Estimates for ideal, clean interfaces

| formula | theory | remark | result |
|---|---|---|---|
| Sn(110) on As₂Te₃(201) | ML-r2SCAN+rVV10 | this method failed a lab check: work of separation | work of separation per unit area 0.54 J m-2 |
| K₂HgO₂(001) on cubic LaAlO₃(110) | ML-r2SCAN+rVV10 | - | work of separation per unit area 0.34 J m-2 |
| HfTe₅(010) on trigonal La₂O₃(0001) | ML-r2SCAN+rVV10 | this method failed a lab check: work of separation | work of separation per unit area 0.31 J m-2 |
| Ta(110) on top of 4H-structured SiC(112̄0) | ML-r2SCAN+rVV10 | this method failed its lab check | interface separation energy 4.25 J m-2 |
| P63/mmc Pt2B(10-10) on P-6m2 WC(11-20) | ML-r2SCAN+rVV10 | - | work of separation per unit area 4.76 J m-2 |
| V₃Sn(100) on YAg(100) | ML-r2SCAN+rVV10 | - | work of separation per unit area 3.08 J m-2 |
| P63/mmc Os(10-11) on P4/mmm TaRu(110) | ML-r2SCAN+rVV10 | - | work of separation per unit area 6.16 J m-2 |
| Pt(001) on top of MgTiO₃(101̄4) | ML-r2SCAN+rVV10 | this method failed a lab check: a work of adhesion's change between two substrates | interface separation energy 1.19 J m-2 |
| Ge(111) on Sr₄As₂O(001) | ML-r2SCAN+rVV10 | - | work of separation per unit area 1.01 J m-2 |
| Hf₅Si₃(101̄0) on MnF₂(100) | ML-r2SCAN+rVV10 | this method failed a lab check: work of separation | work of separation per unit area 2.52 J m-2 |
| Cmcm CaAg(010) on P63/m Ba4Ta2O9(0001) | ML-r2SCAN+rVV10 | this method failed a lab check: work of separation | work of separation per unit area 0.82 J m-2 |
| NbP(101) on GdScO₃(001) | ML-r2SCAN+rVV10 | this method failed a lab check: work of separation | work of separation per unit area 1.68 J m-2 |
| body-centered cubic W(110) on AgYTe₂(100) | ML-r2SCAN+rVV10 | this method failed a lab check: work of separation | work of separation per unit area 2.02 J m-2 |
| In(110) on Nb₅Te₄(110) | ML-r2SCAN+rVV10 | - | work of separation per unit area 0.7 J m-2 |
| Fm-3m Co(110) on Fm-3m ScSb(100) | ML-r2SCAN+rVV10 | - | work of separation per unit area 2.22 J m-2 |
| I4/mcm CuAl2(101) on Fm-3m PaN(111) | ML-r2SCAN+rVV10 | - | work of separation per unit area 3.15 J m-2 |
| hexagonal CdS(101̄0) on Ba₂SnO₄(001) | ML-r2SCAN+rVV10 | - | work of separation per unit area 0.67 J m-2 |
| Sn(110) on Cd(101̄1) | ML-r2SCAN+rVV10 | - | work of separation per unit area 1.19 J m-2 |
| Ti(101̄1) on Ni₃N(0001) | ML-r2SCAN+rVV10 | - | work of separation per unit area 6.8 J m-2 |
| Hf(101̄1) on BaZnF₄(010) | ML-r2SCAN+rVV10 | this method failed a lab check: work of separation | work of separation per unit area 1.17 J m-2 |
| P-3m1 La2O3(01-11) on P4/nmm LaOF(101) | ML-r2SCAN+rVV10 | - | work of separation per unit area 1.24 J m-2 |
| AuZn(110) on LaMg₃(110) | ML-r2SCAN+rVV10 | - | work of separation per unit area 2.49 J m-2 |
| Ti₃O(0001) on Pt₂B(101̄0) | ML-r2SCAN+rVV10 | - | work of separation per unit area 5.58 J m-2 |
| Au(111) on Ca₂ZnN₂(001) | ML-r2SCAN+rVV10 | this method failed a lab check: work of separation | work of separation per unit area 1.06 J m-2 |